Neural-network predictions (not calculations).

According to ML-r²SCAN, BrScAgAl in F-43m has a compression modulus of 52 GPa.